These calculated values have been blurred a little, so none is exact.

Turning to F migration by the interstitial mechanism in LiTaO3 (R3c, rhombohedral, charge +1) (remark: The r2SCAN search in 80 sites also met a path whose top is at only about 2.2 eV; At the highest saddle the closed shell isn't the lowest electronic state), the approximate HSE06 migration barrier (in all three dimensions) amounts to about 3.08 eV.
What does approximate r2SCAN give for the migration barrier (along [0 0 1]) of Fe_i migration in β-N4Si3 (charge state +1, unpaired electrons: 3)? about 0.40 eV.
We consider Hf_i migration in bulk 2H-MoS2 (charge state 0) (remark: In r2SCAN a form with the displaced host atom further from the guest, or the host further rearranged, lies up to 0.3 eV below the lowest compact form; If the spin changes on the way, to 2 unpaired electrons, the barrier in r2SCAN could be as low as 1.14 eV), for which the approximate HSE06 migration barrier (within the (0 0 1) plane) is about 1.61 eV.
Result for Cu_i migration in orthorhombic N2OSi2 (charge state 0, unpaired electrons: 1), approximate r2SCAN level, migration barrier (along [0 0 1]): 0.3 eV.
In this work, the migration barrier (in all three dimensions) for Si migration by the vacancy mechanism in Ge (Fd-3m, diamond-cubic, on Ge's site, paired with a vacancy of Ge, charge -2, unpaired electrons: 2) (remark: The lowest form has the vacancy as far from the guest as the definition allows, so they may repel, and be kept together only by the definition; At the lowest form or the saddle a carrier is only weakly bound, and spreads over much of the supercell; If the spin changes on the way, to 0 unpaired electrons, the barrier in r2SCAN could be as low as 0.39 eV; If the spin changes on the way, to 0 unpaired electrons, the barrier in HSE06 could be as low as 0.41 eV) at the approximate HSE06 level is about 0.7 eV.
For the migration barrier (in all three dimensions) for migration of the Sb_As–V_As pair in AlAs (charge state -1), the approximate r2SCAN value is about 2.83 eV.
